ML-HSEsol predicts that Zn₃FeSn₄P₁₆O₄₈ in P2, #3 has a static dielectric constant of 9. ML-HSE06 hybrid DFT gives PbMg₂O₄ in Pbam, #55 an optical permittivity ε_opt of 4.0. ML-r2SCAN with HSE06 band edges predicts that Ga₂AsP(001) covered by LaB₆ (remark: this method failed a lab check) has a Schottky barrier Φn of 0.9 eV. ML-HSE06 hybrid DFT gives Rh₂TiSe₃ in P2₁/m, #11 an estimated band gap of 0.0 eV. ML-r2SCAN+rVV10 with HSE06 band edges gives the Ag₃Sn(100)/GaPO₄(0001) contact (remark: this method failed a lab check) a Schottky barrier Φn of 2.7 eV. an ML model of a dielectric-dependent hybrid with spin–orbit coupling predicts that the La₀.₅Bi₀.₅Ga₀.₅In₀.₅O₃–BaTiO₃ heterointerface, pseudomorphic on PbSnO₃(001) (remark: this method failed a lab check) has a CBO (BaTiO₃ relative to La₀.₅Bi₀.₅Ga₀.₅In₀.₅O₃) of -1.2 eV. ML-HSE06 hybrid DFT predicts that H₂₁C₂₁BrO₆ in C2, #5 has an estimated band gap of 4.1 eV. ML-r2SCAN meta-GGA gives an amorphous SiO₂/HfO₂ stack with an oxide layer whose cations are 50% silver and 50% zirconium (remark: a learned potential made the glass; this method failed a lab check; the HfO2 is largely crystalline) a Vth change of -0.68 V. ML-r2SCAN meta-GGA predicts that NaBa₂LaPb₄O₁₂ in I4/mmm, #139 has an estimated band gap of 0.4 eV. ML-r2SCAN+rVV10 predicts that monolayer Bi2Se3 on Os(10-10) has an unrelaxed interfacial cleavage energy of 4.2 J/m². ML-DD-RSH-CAM gives a Mg_In center in InGa₂As₃ in Cc, #9 (remark: further charges may be stable) an ε(0/1−) − Ev of 0.0 eV. ML-r2SCAN meta-GGA gives a neutral H vacancy in K2Tc(SO4)2·6H2O in P21/c (H-rich) an E_f of 1.6 eV. an ML model of a learned potential gives amorphous PbSe (atomic ratio Pb:Se = 32:68) a mass density of 5.2 g/cm³. ML-r2SCAN meta-GGA predicts that a neutral V_Ce center in Ce₇TiO₁₆ in P1, #1 (Ce-rich) has an E_f of 13.8 eV. ML-r2SCAN+rVV10 gives CsDyO₂(110) surface in I-42d, #122 a specific surface energy of 0.9 J/m². ML-HSE06 with spin–orbit coupling gives the GaAs–In₀.₁₈₇₅Al₀.₆₈₇₅Ga₀.₁₂₅P heterointerface, pseudomorphic on GaAs(001) (remark: this method failed a lab check) a VBO (GaAs relative to In₀.₁₈₇₅Al₀.₆₈₇₅Ga₀.₁₂₅P) of 0.8 eV. ML-r2SCAN meta-GGA predicts that La2MgIr4Zn3 in P-4m2 has a plasma energy ħω_p of 3.2 eV. ML-r2SCAN+rVV10 with HSE06 band edges predicts that the HfB₂(11-20)/cubic C(110) contact (remark: this method failed a lab check) has a Schottky barrier Φn of 4.1 eV. ML-r2SCAN meta-GGA gives Nb₄TaGe₂Si(211) surface in I4/mcm, #140 a workfunction of 4.1 eV. ML-r2SCAN meta-GGA predicts that MnAuSb in F-43m, #216 (remark: without LO-TO splitting) has a maximum zone-center phonon frequency (no LO-TO splitting) of 153 cm^-1. ML-r2SCAN+rVV10 gives CeMg2H7 in P41212 a K0 of 68 GPa. ML-r2SCAN meta-GGA gives ScTi₂In₄ in I4/mmm, #139 a K0 of 85 GPa. ML-r2SCAN meta-GGA predicts that CsO₃ in I4/mcm, #140 has a static dielectric constant of 5.6. ML-r2SCAN+rVV10 gives amorphous Al65Sn35 oxide (remark: a learned potential made the glass) a mass density of 4.7 g/cm³.